Task: estimate the ML-HSE06 with spin–orbit coupling result for the In0.5Ga0.5P/In0.5625Ga0.4375As0.0625P0.9375 interface, pseudomorphic on GaAs(001) (remark: this method failed a lab check).
Answer: barrier height for holes going from In0.5Ga0.5P to In0.5625Ga0.4375As0.0625P0.9375 -0.1 eV

Task: estimate the ML-HSE06 with spin–orbit coupling result for the Zn0.9375Cd0.0625Te/Hg0.3125Mg0.6875Se interface, pseudomorphic on InAs(110) (remark: this method failed a lab check).
Answer: barrier height for holes going from Zn0.9375Cd0.0625Te to Hg0.3125Mg0.6875Se 1.0 eV

Task: estimate the ML-HSE06 with spin–orbit coupling result for the GaAs/In0.3125Al0.5625Ga0.125P interface, pseudomorphic on GaAs(001) (remark: this method failed a lab check).
Answer: barrier height for holes going from GaAs to In0.3125Al0.5625Ga0.125P 0.7 eV

Q: What does ML-HSE06 with spin–orbit coupling give for Ge/MgS0.875Te0.125 on Si0.5Ge0.5(001) (remark: this method failed a lab check)?
A: The barrier height for holes going from Ge to MgS0.875Te0.125 is 2.2 eV.

Q: What does ML-HSE06 with spin–orbit coupling give for the In0.5Ga0.5P/ZnS0.25Se0.75 interface, pseudomorphic on Ge(001) (remark: this method failed a lab check)?
A: The barrier height for holes going from In0.5Ga0.5P to ZnS0.25Se0.75 is 0.5 eV.

Task: estimate the ML-HSE06 with spin–orbit coupling result for the Zn0.3125Cd0.6875Se/In0.1875Al0.8125As0.75Sb0.25 interface, pseudomorphic on Cd0.3125Mg0.6875S0.1875Te0.8125(001) (remark: this method failed a lab check).
Answer: barrier height for holes going from Zn0.3125Cd0.6875Se to In0.1875Al0.8125As0.75Sb0.25 -0.7 eV

Task: estimate the ML-HSE06 with spin–orbit coupling result for the In0.4375Ga0.5625As/Cd0.5Mg0.5S0.4375Se0.5625 interface, pseudomorphic on InP(001) (remark: this method failed a lab check).
Answer: barrier height for holes going from In0.4375Ga0.5625As to Cd0.5Mg0.5S0.4375Se0.5625 1.5 eV

Task: estimate the ML-HSE06 with spin–orbit coupling result for In0.5Ga0.5As0.1875P0.375Sb0.4375/Si0.40625Ge0.59375 on In0.4375Ga0.5625As(001) (remark: this method failed a lab check).
Answer: barrier height for holes going from In0.5Ga0.5As0.1875P0.375Sb0.4375 to Si0.40625Ge0.59375 0.0 eV